crystal & space group & system & theory & remark & result \\
\hline
LaAl$_{0.75}$Sc$_{0.25}$O$_{3}$/Y$_{0.5}$Bi$_{0.5}$ScO$_{3}$ heterojunction, coherently strained to (001)-oriented NdGaO$_{3}$ & - & - & an ML model of a dielectric-dependent hybrid with spin–orbit coupling & this method failed a lab check & electron barrier from the first layer into the second -0.86 eV \\
ThLi5 & P6/mmm & (10-10) surface & ML-r2SCAN meta-GGA & - & adsorption energy of O by r2SCAN -3.26 eV \\
InAs0.1875P0.4375Sb0.375/In0.5625Al0.4375As0.9375Sb0.0625 on GaSb(001) & - & - & ML-HSE06 with spin–orbit coupling & this method failed a lab check & hole barrier from the first layer into the second 0.26 eV \\
amorphous Ge4Te69Se27 & - & - & ML-r2SCAN+rVV10 & a learned potential made the glass & density 5.37 g/cm³ \\
C10H16BrN3 & Cc & - & ML-r2SCAN+rVV10 & - & electron effective mass 6.6 electron masses \\
K$_{7}$ScFe$_{5}$P$_{7}$O$_{30}$ & P-1 & - & ML-r2SCAN+U & - & shear modulus 35.2 GPa \\
NaGe$_{2}$N$_{3}$ & Cmc2$_{1}$ & - & ML-r2SCAN+rVV10 & - & hole mass 2.13 m_e \\
Bi2Al4O9 & Pbam & - & ML-HSE06 hybrid DFT & - & static dielectric constant 12.3 \\
ZrZn3O9 & Cc & - & ML-r2SCAN+U and HSE06 & - & static dielectric constant 9.6 \\
PtSn$_{2}$/Cd$_{2}$SeTe(001) contact & - & - & ML-r2SCAN meta-GGA & - & interface energy 0.65 J/m² \\
polar orthorhombic zirconium(IV) oxide & - & antimony on the zirconium site & an ML model of the study of a defect (r2SCAN, against HSE06's band edges) & further charges may be stable & defect's formation energy in mid-gap, under the growth that favours it 0.61 eV \\
F-43m GaAs(110) on P-3m1 HfS2(0001) & - & - & ML-r2SCAN+rVV10 with HSE06 band edges & - & valence offset (film less substrate) 1.46 eV \\
Fm-3m Au(111) on C2/m HgCdO2(100) & - & - & ML-r2SCAN+rVV10 with HSE06 band edges & this method failed a lab check & electron barrier 0.31 eV \\
a-Si$_{0.76}$B$_{0.24}$O$_{0.51}$N$_{0.91}$ & - & - & ML-r2SCAN with HSE06's shift & a learned potential made the glass; this method failed a lab check & estimated Tauc gap 4.78 eV \\
NaLuMo$_{2}$O$_{8}$ & P2/c & - & ML-r2SCAN meta-GGA & - & estimated band gap 3.39 eV \\
Fe2Ni6B & Fm-3m & - & ML-r2SCAN meta-GGA & - & shear modulus 63 GPa \\